Surrogate-model predictions

## SrMg2Bi2(0001) (P-3m1) deposited on CrGeTe3(0001) (R-3)
ML-r²SCAN+rVV10 results
interface separation energy: 0.4 J m-2

## CaMoO4(101) (I4_1/a) deposited on Si(100) (Fd-3m)
ML-r²SCAN+rVV10 results
interface separation energy: 0.9 J m-2